Cu2SnTe3 (121)/TlInSe2 (100) interface by ML-r2SCAN+rVV10 with HSE06 band edges (remark: this method failed a lab check) => Schottky barrier height for electrons 0.06 eV
KMnF3 (100)/rhombohedral Ga2O3 (0001) interface by ML-r2SCAN+rVV10 (remark: this method failed a lab check) => interface separation energy 1.42 J m⁻²
Sr3MgMo4O16 in #216 by an ML model of a calculation of effective masses (r2SCAN on HSE06's structure, without spin-orbit coupling) => average hole effective mass 8.7 m_e
Cs2KUTe4 in P2/m by ML-r2SCAN+rVV10 => bulk modulus 20.5 GPa
Zr4BN in Cmmm, (110) surface by ML-r2SCAN meta-GGA => workfunction 3.66 eV
KRbUSe2S2 in #2 by ML-r2SCAN meta-GGA => G-modulus 10.1 GPa
crystalline Mo3HfN4/a-Al2O3 by ML-r2SCAN meta-GGA (remark: a learned potential made the glass) => W_sep (unrelaxed) 1.67 J m⁻²
Be8Zn2PbSe12 in #205 by ML-r2SCAN+rVV10 => bulk modulus 70 GPa
NaScOS in P4/nmm by ML-r2SCAN meta-GGA => hole effective mass m_p* 0.98 m_e
RbAgZrTe3 in #11, Rb vacancy (VRb) by ML-HSE06 hybrid DFT (remark: further charges may be stable) => trap level E_t − E_v (0/-1) 0.02 eV
K4Ag8Si3Sb in #221 by ML-HSE06 hybrid DFT => estimated bandgap 0.00 eV
AlxGa1−xAs (x = 0.875)/Al0.5625Ga0.4375P0.8125Sb0.1875 heterojunction, pseudomorphic on AlAs(001) by ML-HSE06 + spin-orbit coupling (remark: this method failed a lab check) => conduction band offset ΔE_c (positive if lower in Al0.875Ga0.125As) -0.18 eV
AlSi2AsC2O5 in #166 by ML-r2SCAN meta-GGA => hole effective mass m_p* 1.43 m_e
melt-quenched amorphous SiO2–Al2O3–CaO (83.3 mol% SiO2, 11.1 mol% Al2O3, 5.6 mol% CaO) by ML-r2SCAN meta-GGA (remark: a learned potential made the glass) => static dielectric constant ε_0 4.73
bilayer OsBr2 by ML-r2SCAN+rVV10 (remark: this method failed a lab check) => separation work 0.257 J m⁻²
Ca2GeSe3 in #164 by ML-r2SCAN+rVV10 => isotope-pure κ_ph at T = 300 K, averaged over directions (BTE, r2SCAN) 1.59 W/(m·K)